{"compound": "rhombohedral P3 S1 Sc8 Te3", "space_group": "R-3m", "method": "ML-r2SCAN+rVV10", "solar absorptance at zero transmittance [%]": 59.6}
{"compound": "La2PdZn3", "space_group": "Fmmm", "method": "ML-r2SCAN", "solar absorptance at zero transmittance [%]": 31.9}
{"compound": "tetragonal Ba2 Pd15 Sb3 Sr4", "space_group": "I4mm", "method": "ML-r2SCAN", "solar absorptance at zero transmittance [%]": 48.0}
{"compound": "tetragonal Ag1 Pt4 Zr5", "space_group": "P4/mmm", "method": "ML-r2SCAN", "solar absorptance at zero transmittance [%]": 34.4}
{"compound": "Y4AgC3", "space_group": "P63/mmc", "method": "ML-r2SCAN", "solar absorptance at zero transmittance [%]": 54.3}
{"compound": "monoclinic Co1 Ga1 La3", "space_group": "C2/m", "method": "ML-r2SCAN", "solar absorptance at zero transmittance [%]": 40.1}
{"compound": "orthorhombic Ag1 In1 Sr1 Zn2", "space_group": "Imm2", "method": "ML-r2SCAN", "solar absorptance at zero transmittance [%]": 28.3}
{"compound": "tetragonal Ga1 Nb1 Pt2", "space_group": "I4/mmm", "method": "ML-r2SCAN", "solar absorptance at zero transmittance [%]": 44.1}
{"compound": "La3Mg3MnPt2", "space_group": "P-62m", "method": "ML-r2SCAN", "solar absorptance at zero transmittance [%]": 38.9}
{"compound": "orthorhombic C15 Co3 In1 La16", "space_group": "Fmm2", "method": "ML-r2SCAN", "solar absorptance at zero transmittance [%]": 54.1}
{"compound": "tetragonal Ga2 Y1 Zn4 Zr1", "space_group": "I-42m", "method": "ML-r2SCAN", "solar absorptance at zero transmittance [%]": 44.4}
{"compound": "tetragonal Ca1 La1 Mg1", "space_group": "I4mm", "method": "ML-r2SCAN", "solar absorptance at zero transmittance [%]": 35.2}